{"compound": "triclinic LaY2GaO6(001) slab", "space_group": "P1, No. 1", "method": "ML-DFT (r2SCAN)", "ionization energy [eV]": 5.13}
{"compound": "tetragonal Li4O(OH)2(112) slab", "space_group": "I4/mmm, No. 139", "method": "ML-DFT (r2SCAN)", "ionization energy [eV]": 4.41}
{"compound": "cubic Rb2FrGaF6(111) slab", "space_group": "Fm-3m, No. 225", "method": "ML-DFT (r2SCAN)", "ionization energy [eV]": 6.31}
{"compound": "CaFe2O4", "space_group": "P4122", "system": "(110) surface", "method": "ML-r2SCAN+U+rVV10", "ionization energy [eV]": 4.84}
{"compound": "monoclinic MgTeO4(010) slab", "space_group": "P2/c, No. 13", "method": "ML-r2SCAN+U", "ionization energy [eV]": 7.69}
{"compound": "orthorhombic La2CuO4(001) slab", "space_group": "Cmce, No. 64", "method": "ML-DFT (r2SCAN)", "ionization energy [eV]": 4.58}
{"compound": "orthorhombic Al2TiO5(201) slab", "space_group": "Pnma, No. 62", "method": "ML-r2SCAN+rVV10", "ionization energy [eV]": 7.30}
{"compound": "orthorhombic Sr3Ca3Te2O12(010) slab", "space_group": "Pbcn, No. 60", "method": "ML-r2SCAN+rVV10", "ionization energy [eV]": 4.99}
{"compound": "hexagonal Zn2BeO3(10-10) slab", "space_group": "P63mc, No. 186", "method": "ML-r2SCAN+rVV10", "ionization energy [eV]": 6.03}
{"compound": "triclinic MnGaNbO5(11-1) slab", "space_group": "P-1, No. 2", "method": "ML-r2SCAN+U", "ionization energy [eV]": 6.15}
{"compound": "rhombohedral Ge2TeSe(10-14) slab", "space_group": "R3m, No. 160", "method": "ML-DFT (r2SCAN)", "ionization energy [eV]": 4.49}
{"compound": "monoclinic C9H21Bi(100) slab", "space_group": "Pc, No. 7", "method": "ML-r2SCAN+rVV10", "ionization energy [eV]": 5.09}
{"compound": "hexagonal K3AuO(10-10) slab", "space_group": "P63/mmc, No. 194", "method": "ML-DFT (r2SCAN)", "ionization energy [eV]": 3.04}
{"compound": "Ba4MgS5", "space_group": "I4/m", "system": "(001) surface", "method": "ML-DFT (r2SCAN)", "ionization energy [eV]": 4.37}
{"compound": "monoclinic C7HClKNO4(101) slab", "space_group": "P21/c, No. 14", "method": "ML-r2SCAN+rVV10", "ionization energy [eV]": 5.80}
{"compound": "rhombohedral MgBe3Zn12In2Te18(0001) slab", "space_group": "R3m, No. 160", "method": "ML-r2SCAN+rVV10", "ionization energy [eV]": 4.69}